Approximate values: calculated results with some random noise added.

Density functional theory with approximate r²SCAN puts the trap level Et − Ev (0/-1) for Hf on Al's site next to a vacancy of O in rhombohedral LaAlO3 (R-3c) at 4.0 eV.
Based on approximate HSE06, the trap level Et − Ev (+2/0) for Zn on Ga's site next to a vacancy of As in CuAu-I ordered InGaAs2 (P-4m2, an ordered alloy) is estimated at -0.16 eV.
In the approximate HSE06 description of C on O's site next to Mg on Hf's site in monoclinic HfO2 (P21/c), the trap level Et − Ev (+2/+1) is about 3.48 eV.
Approximate HSE06 predicts the trap level Et − Ev (0/-1) for the Si_Hf–Fᵢ pair in monoclinic hafnium oxide (remark: the host may rearrange around Si_Hf–F_i(0); Si_Hf–F_i can rearrange into a lower defect) to be about 1.3 eV.
When the Ge_Si–Hf_Si pair in α-quartz silica (P3₂21) is treated with approximate r²SCAN, the trap level Et − Ev (0/-1) is 5.94 eV.
The approximate PBE0 number for the trap level Et − Ev (0/-1) of the C_O–Liᵢ pair in alpha-quartz silica is about 4.06 eV.
For the N_O–Nb_Hf pair in monoclinic hafnium oxide (P2₁/c), the trap level Et − Ev (0/-1) expected from approximate HSE06 is 4.10 eV.
Using approximate HSE06, we find that the trap level Et − Ev (+2/+1) for the F_C–Sc_Si pair in 4H-silicon carbide (P6₃mc) is 1.24 eV.
